A fitted model's guesses for known or invented materials (not first-principles results)

Crystal, Functional, Unrelaxed W_sep [J/m^2]
palladium(110)/1L tin monosulfide, ML-r²SCAN+rVV10, 3.01